compound & symmetry & system & functional & defect formation energy [eV] \\
\hline
In₁₅Pd₂₁Y₂Zn₄₁ & Ibam, no. 72 & neutral point defect V(Pd), Pd-rich regime & ML-DFT-r2SCAN & 0.9 \\
Ag₄S₁₃Ta₄ & Cc, no. 9 & neutral point defect V(S), S-rich regime & ML-DFT-r2SCAN & 0.4 \\
Fe11Ag12B2S6 & Cmcm & neutral Ag vacancy, Ag-rich & ML-DFT-r2SCAN & 0.3 \\
VCo16Ge8 & Cmcm & neutral V vacancy, V-rich & ML-DFT-r2SCAN & 0.9 \\
Al₃N₂Y₉ & P3̄m1, no. 164 & neutral point defect V(N), N-rich regime & ML-DFT-r2SCAN & 4.1 \\
calcium imide & R3̄m, no. 166 & neutral point defect V(N), N-rich regime & ML-DFT-r2SCAN & 2.6 \\
C₁₉Th₉V₆Zn₉ & P6₃/mmc, no. 194 & neutral point defect Vac(C), C-rich regime & ML-DFT-r2SCAN & 0.8 \\
H₂InS₂Se₂ & Imm2, no. 44 & neutral point defect V(S), S-rich regime & ML-DFT-r2SCAN & 0.7 \\
BiLa₃O₃ & C2/m, no. 12 & neutral point defect V(La), La-rich regime & ML-DFT-r2SCAN & 3.3 \\
zinc-blende calcium sulfide & - & neutral point defect V(S), S-rich regime & ML-DFT-r2SCAN & 5.1 \\
Sc3Ag4Al4 & Immm & neutral Sc vacancy, Sc-rich & ML-DFT-r2SCAN & 2.7 \\
AsN₃Zn₂ & Cmc2₁, no. 36 & neutral point defect V(N), N-rich regime & ML-DFT-r2SCAN & 1.7 \\